Machine-learning estimates for known or invented materials.

When Bi4La3Sr3 (Amm2) is calculated with ML-r2SCAN, the bulk modulus is 40.5 GPa.